Surrogate-model predictions

| Formula | Functional | Remark | Ideal work of separation (W_sep) [J/m²] |
|---|---|---|---|
| AgLaOS(001) [P4/nmm] with a VH2(110) [Fm-3m] overlayer | surrogate r²SCAN+rVV10 | this method failed a lab check: work of separation | 1.55 |
| LaRh2(110) [Fd-3m] with a Cd(0001) [P63/mmc] overlayer | surrogate r²SCAN+rVV10 | - | 2.31 |
| NbRh3(111) [Pm-3m] with a LaCd(100) [Pm-3m] overlayer | surrogate r²SCAN+rVV10 | - | 3.48 |
| MoS2(0001) [R3m] with a TaSi2(0001) [P6422] overlayer | surrogate r²SCAN+rVV10 | this method failed a lab check: work of separation | 0.73 |
| Pnma Ru2Si(001) on Fm-3m Ir(100) | surrogate r²SCAN+rVV10 | - | 5.15 |
| F-43m LuNiSb(100) on Fm-3m NaBr(100) | surrogate r²SCAN+rVV10 | - | 0.9 |
| Ir2Si(100) [Pnma] with a TmAu(110) [Pm-3m] overlayer | surrogate r²SCAN+rVV10 | - | 3.83 |
| SrZrN2(10-14) [R-3m] with a NbAs(001) [I41md] overlayer | surrogate r²SCAN+rVV10 | this method failed a lab check: work of separation | 3.63 |
| Pm-3m Ti3InN(100) on Fm-3m CaSe(100) | surrogate r²SCAN+rVV10 | this method failed a lab check: work of separation | 1.31 |
| P63/mmc Nd(0001) on F-43m YNiBi(100) | surrogate r²SCAN+rVV10 | this method failed a lab check: work of separation | 2.04 |
| Cmcm BaZnOS(010) on Fm-3m Ba2MgWO6(100) | surrogate r²SCAN+rVV10 | - | 0.7 |
| Pm-3m YPt3(100) on I4/mmm Ba2ZnN2(001) | surrogate r²SCAN+rVV10 | this method failed a lab check: work of separation | 2.26 |
| TiAlN2(001) [P4/mmm] [rock salt (100)] with a Zr2InN(0001) [P63/mmc] overlayer | surrogate r²SCAN+rVV10 | - | 3.24 |
| Ru(10-10) [P63/mmc] with a CaAg(010) [Cmcm] overlayer | surrogate r²SCAN+rVV10 | - | 2.69 |
| TiSi2(021) [Cmcm] with a TmTl(100) [Pm-3m] overlayer | surrogate r²SCAN+rVV10 | - | 3.11 |
| Ti2AlC(0001) [P63/mmc] with a Ga(111) [Cmce] overlayer | surrogate r²SCAN+rVV10 | - | 3.79 |